Surrogate-model predictions

At the ML-estimated HSE level, the complex formed by interstitial Mn and a substitutional S atom in diamond cubic Si shows an E_b (positive means attraction) for Fermi level in the middle of the gap of 1.23 eV. At the ML-estimated HSE level, P migration by the vacancy mechanism in Y2O3 [Ia-3] (bixbyite, on Y's site, paired with a vacancy of Y, charge -1) shows a migration barrier of 3.08 eV. At the surrogate r²SCAN level, diffusion of the Cl_F-V_F complex in cubic CaF2 [Fm-3m] (fluorite-type, 1+ charge state) shows a migration barrier of 1.88 eV. According to ML-HSE, the complex formed by interstitial Ni and a Zr atom occupying a Ga lattice site in wurtzite GaN (remark: shallow levels aren't counted) has an E_CBM - E(+3/+2) of 2.97 eV. According to ML-estimated HSE, the complex formed by an I atom occupying a Te lattice site and a F atom occupying a Te lattice site in zinc-blende CdTe has an E_b (positive means attraction) for F_Te (q = -1) + I_Te (q = +1) ⇌ (F_Te-I_Te) (q = 0) of 0.62 eV. According to ML-predicted HSE, the complex formed by an O-site vacancy and a Sn atom occupying a Si lattice site in low quartz (SiO2) has an E_b (positive means attraction) for Sn_Si (q = 0) + V_O (q = +2) ⇌ (Sn_Si-V_O) (q = +2) of 1.24 eV. According to ML-HSE, the complex formed by a K atom occupying an Al lattice site and a Hf atom occupying an Al lattice site in sapphire (Al2O3) has an E_b (positive means attraction) for Hf_Al (q = 0) + K_Al (q = -2) ⇌ (Hf_Al-K_Al) (q = -2) of 0.45 eV. At the ML-HSE level, the complex formed by a Sc atom occupying a Ga lattice site and a Br atom occupying a Sb lattice site in GaSb-I shows an E_b (positive means attraction) for Fermi level at the conduction band minimum of 0.52 eV. At the surrogate HSE level, the complex formed by interstitial vanadium and a Hf atom occupying a Ga lattice site in beta-Ga2O3 shows an E_b (positive means attraction) for Hf_Ga (q = +1) + vanadium_i (q = +2) ⇌ (Hf_Ga-vanadium_i) (q = +3) of -0.84 eV. At the estimated HSE level, the complex formed by a Nb atom occupying a Zr lattice site and a Nb atom occupying a Zr lattice site in monoclinic ZrO2 (remark: shallow levels aren't counted) shows an E(-1/-2) - E_VBM of 4.68 eV. According to ML-predicted HSE, the complex formed by a Mo atom occupying a Hf lattice site and an Al atom occupying a Hf lattice site in monoclinic HfO2 has an E_b (positive means attraction) for Al_Hf (q = 0) + Mo_Hf (q = +2) ⇌ (Al_Hf-Mo_Hf) (q = +2) of 0.31 eV. At the estimated HSE level, the complex formed by interstitial Cu and a Fe atom occupying a Ge lattice site in α-quartz GeO2 (remark: shallow levels aren't counted) shows an E(0/-2) - E_VBM of 5.31 eV. At the ML-estimated r²SCAN level, diffusion of the As_Ti-V_Ti complex in cubic TiN [Fm-3m] (rock-salt) shows a migration barrier of 3.44 eV. According to estimated HSE, the complex formed by interstitial N and a Mn atom occupying a Mo lattice site in 2H-MoS2 [P6_3/mmc] has an E_b (positive means attraction) for Mn_Mo (q = 0) + N_i (q = 0) ⇌ (Mn_Mo-N_i) (q = 0) of 0.86 eV. At the estimated HSE level, Mn on Ge's site next to interstitial Li in diamond-cubic Ge [Fd-3m] shows an E_b (positive means attraction) for Mn_Ge (q = 0) + Li_i (q = +1) ⇌ (Mn_Ge-Li_i) (q = +1) of 0.31 eV. At the ML-predicted HSE level, Ga on Sc's site next to P on Sc's site in cubic Sc2O3 [Ia-3] shows an E_b (positive means attraction) for Ga_Sc (q = 0) + P_Sc (q = +2) ⇌ (Ga_Sc-P_Sc) (q = +2) of 0.48 eV. At the surrogate HSE level, the complex formed by interstitial N and an In-site vacancy in ZB InP shows an E_b (positive means attraction) for V_In (q = 0) + N_i (q = +1) ⇌ (V_In-N_i) (q = +1) of 1.76 eV. According to ML-HSE, the complex formed by a Mo atom occupying a B lattice site and a Cd atom occupying a B lattice site in h-BN [P6_3/mmc] has an E_b (positive means attraction) for Fermi level in the middle of the gap of 1.4 eV. At the surrogate HSE level, Al on Zn's site next to Ti on Zn's site in wurtzite ZnO [P63mc] (remark: shallow levels aren't counted) shows an E(+3/+2) - E_VBM of 1.89 eV. According to ML-estimated r²SCAN, diffusion of the N_S-V_S complex in cubic ZnS [F-43m] (zinc-blende, neutral charge state) has a migration barrier of 2.52 eV. At the estimated r²SCAN level, diffusion of the Nb_Ir-V_Ir complex in cubic Ir [Fm-3m] (fcc) shows a migration barrier of 2.47 eV. According to ML-estimated r²SCAN, Ta migration by the interstitial mechanism in BAs [F-43m] (zinc-blende, charge +1) has a migration barrier of 1.96 eV. At the surrogate HSE level, the complex formed by interstitial F and a substitutional Ti atom in cubic C [Fd-3m] shows an E_b (positive means attraction) for Ti_C (q = 0) + F_i (q = -1) ⇌ (Ti_C-F_i) (q = -1) of 0.89 eV. At the ML-HSE level, Sn on Ti's site next to Ti on O's site in tetragonal SrTiO3 [I4/mcm] (remark: shallow levels aren't counted) shows an E(+6/+4) - E_VBM of 1.92 eV.